# Neural-network predictions for possibly hypothetical materials (not simulated directly)

When a Zr-for-Y substitution in BaO₄Y₂ (Pnma) (in the growth that favours it most) is calculated with ML-r²SCAN with HSE06 band edges (remark: further charges may be stable), the defect formation energy E^f for a mid-gap Fermi level is -1.4 eV.
When a F-for-O substitution in O₇Sn₂Ta₂ (C2/c) is calculated with an ML model of the study of a defect (r²SCAN+rVV10, against HSE06's band edges, with one trapped carrier's self-interaction removed) (remark: further charges may be stable), the defect formation energy at mid-gap under the most favorable growth conditions is 0.3 eV.
When interstitial H in BeSiO3 (Ibam) is calculated with an ML model of the study of a defect (r²SCAN, against HSE06's band edges) (remark: further charges may be stable), the defect formation energy at mid-gap under the most favorable growth conditions is 1.9 eV.
When a S-site vacancy in Cu₂HgSSe₃Si (Cm) (in the growth that favours it most) is calculated with ML-r²SCAN with HSE06 band edges (remark: further charges may be stable), the defect formation energy E^f for a mid-gap Fermi level is 1.2 eV.
We ran an ML model of the study of a defect (r²SCAN+rVV10, against HSE06's band edges) on a Co interstitial defect in GaInSb₂ (P4̄m2) (remark: further charges may be stable) and found that its defect formation energy at mid-gap under the most favorable growth conditions is 2.0 eV.
When a H-for-N substitution in INTh (P4/nmm) (in the growth that favours it most) is calculated with ML-r²SCAN+rVV10 with HSE06 band edges (remark: further charges may be stable), the defect formation energy E^f for a mid-gap Fermi level is -0.6 eV.
We ran ML-r²SCAN with HSE06 band edges on an Ir-for-Ge substitution in GeSr₂ (Pnma) (in the growth that favours it most) (remark: further charges may be stable) and found that its defect formation energy E^f for a mid-gap Fermi level is 1.1 eV.
When a Ni-for-Zn substitution in BeP₄Si₂Zn (I4̄) (in the growth that favours it most) is calculated with ML-r²SCAN with HSE06 band edges (remark: further charges may be stable), the defect formation energy E^f for a mid-gap Fermi level is 0.8 eV.
We ran ML-r²SCAN with HSE06 band edges on Zn on the Al site in spinel Al₂Se₄Zn (in the growth that favours it most) (remark: further charges may be stable) and found that its defect formation energy E^f for a mid-gap Fermi level is 0.6 eV.
When a H interstitial defect in LuO₉Ta₃ (P2₁/m) is calculated with an ML model of the study of a defect (r²SCAN, against HSE06's band edges, with one trapped carrier's self-interaction removed) (remark: further charges may be stable), the defect formation energy at mid-gap under the most favorable growth conditions is -0.2 eV.
When F on O's site in Ba3Y4O9 (R-3m) (in the growth that favours it most) is calculated with ML-r²SCAN with HSE06 band edges (remark: further charges may be stable), the defect formation energy E^f for a mid-gap Fermi level is -0.9 eV.
When a La-for-Ba substitution in Ba₅S₁₂Sc₄Se₁₇ (C2/m) (in the growth that favours it most) is calculated with ML-r²SCAN with HSE06 band edges (remark: further charges may be stable), the defect formation energy E^f for a mid-gap Fermi level is 0.7 eV.